# Machine-learning estimates for known or invented materials

We ran ML-r²SCAN on ZrAlB (Cmcm) and found that its phonon-limited resistivity at 300 K is 15.0 μΩ cm.
We ran ML-PBEsol on Pr2Zr2CrSi2B (P-6m2) and found that its phonon-limited resistivity at 300 K is 117 μΩ cm.
We ran ML-r²SCAN on W4AgC3 (P63/mmc) and found that its phonon-limited resistivity at 300 K is 37.9 μΩ cm.
When CoPt3 (Pm-3m) is calculated with ML-PBEsol, the phonon-limited resistivity at 300 K is 8.4 μΩ cm.
We ran ML-PBEsol+SOC on La3ZrCoSi8Au3 (Cmcm) and found that its phonon-limited resistivity at 300 K is 50 μΩ cm.
When Zr4MnC2 (Cmcm) is calculated with ML-r²SCAN, the phonon-limited resistivity at 300 K is 74 μΩ cm.
When Sr7CaY8Sc16 (R-3m) is calculated with ML-r²SCAN, the phonon-limited resistivity at 300 K is 166 μΩ cm.
We ran ML-r²SCAN on Sr3Cu2O7 (I4/mmm) and found that its phonon-limited resistivity at 300 K is 34.9 μΩ cm.